- C22H26CdN4O6 (P212121), interstitial O, in the growth that favours it most: ML-r²SCAN with HSE06 band edges (remark: further charges may be stable) charge-state -1 formation energy (E_F at the VB maximum) 5.10 eV
- orthorhombic CsSmGeSe₄ (No. 19), gallium substitutional on germanium, at the chemical potential limit most favorable to the defect: ML-r²SCAN+rVV10 with HSE06 band edges (remark: further charges may be stable) charge-state -1 formation energy (E_F at the VB maximum) 1.38 eV
- HgCdS2 (Pmn21), F on S's site, in the growth that favours it most: ML-r²SCAN+rVV10 with HSE06 band edges (remark: further charges may be stable) charge-state -1 formation energy (E_F at the VB maximum) 2.37 eV
- triclinic Cs₃InAs₂ (No. 2), iron substitutional on indium, at the chemical potential limit most favorable to the defect: ML-r²SCAN+rVV10 with HSE06 band edges (remark: further charges may be stable) charge-state -1 formation energy (E_F at the VB maximum) 1.66 eV
- tetragonal Ga₂TeSe₂ (No. 109), fluorine substitutional on tellurium, at the chemical potential limit most favorable to the defect: ML-r²SCAN+rVV10 with HSE06 band edges (remark: further charges may be stable) charge-state -1 formation energy (E_F at the VB maximum) 3.21 eV
- monoclinic NaBaYSi₂O₇ (No. 14), chlorine substitutional on oxygen, at the chemical potential limit most favorable to the defect: ML-r²SCAN with HSE06 band edges (remark: further charges may be stable) charge-state -1 formation energy (E_F at the VB maximum) 8.39 eV
- orthorhombic pentafluorophenylsilver (No. 63), sulfur substitutional on fluorine, at the chemical potential limit most favorable to the defect: ML-r²SCAN+rVV10 with HSE06 band edges (remark: further charges may be stable) charge-state -1 formation energy (E_F at the VB maximum) 2.89 eV
- tetragonal Ag₂ZnGeSe₄ (No. 121), arsenic substitutional on germanium, at the chemical potential limit most favorable to the defect: ML-r²SCAN with HSE06 band edges (remark: further charges may be stable) charge-state -1 formation energy (E_F at the VB maximum) 1.86 eV